Machine-learning estimates for known or invented materials

* Sc<sub>2</sub>PSe<sub>2</sub>(0001) slab in R-3m, no. 166: ML-optB86b-vdW workfunction 6.35 eV